Surrogate-model predictions

With ML-predicted HSE06, we obtain for the Ge_Zr-In_Zr complex in m-zirconia (remark: shallow levels aren't counted) a (2+/+) double donor level above the valence band of 0.26 eV.
With ML-estimated HSE06, we obtain for N on O's site next to interstitial vanadium (V, which isn't a vacancy) in HfO2 [Pca21] (remark: shallow levels aren't counted) a (3-/4-) transition level above the valence band of 5.9 eV.
Calculations on the P_Si-Ti_C complex in 4H-silicon carbide [#186] with surrogate HSE06 yield an E_bind (positive = bound) for neutral defects of 1.51 eV.
With surrogate HSE06, we obtain for the O_N-Si_N complex in wurtzite gallium nitride [#186] (remark: shallow levels aren't counted) a (2+/+) double donor level above the valence band of 0.78 eV.
With surrogate HSE06, we obtain for the F_i-O_i complex in α-quartz silica (remark: shallow levels aren't counted) a (+/0) donor level above the valence band of 0.61 eV.
With ML-predicted r²SCAN, we obtain for Ta migration by the vacancy mechanism in Al2O3 [C2/m] (θ-phase, on Al's site, paired with a vacancy of Al, charge -1) a migration barrier of 2.79 eV.
With estimated HSE06, we obtain for the Se_N-Li_i complex in h-boron nitride (remark: shallow levels aren't counted) a (+/0) donor level above the valence band of 3.21 eV.
Calculations on the Si_Ge-Ti_Ge complex in quartz-type germanium dioxide with ML-predicted HSE06 yield an E_bind (positive = bound) for (Si_Ge-Ti_Ge)^+ from Si_Ge^0 + Ti_Ge^+ of 0.18 eV.